Predictions of a model fitted to DFT for materials that may not exist (not first-principles results).

We ran ML-r2SCAN on amorphous silicon calcium zirconium oxynitride (Ca/(Si+Ca+Zr) = 0.42, Zr/(Si+Ca+Zr) = 0.1, N/(N+O) = 0.44) (remark: a learned potential made the glass) and found that its dielectric constant κ (static) is 12.2.
When Cs2TiTe2Se in Pmna is calculated with ML-evGW0, the predicted VBM–CBM gap is 2.43 eV.
When amorphous Si0.42Al0.29B0.24Na0.05O1.66 is calculated with ML-r2SCAN+rVV10 (remark: a learned potential made the glass), the formation energy per atom (E_form) is -2.90 eV/atom.
When amorphous Ta0.9Si0.1O2.45 is calculated with ML-r2SCAN+rVV10 (remark: a learned potential made the glass), the formation energy per atom (E_form) is -3.02 eV/atom.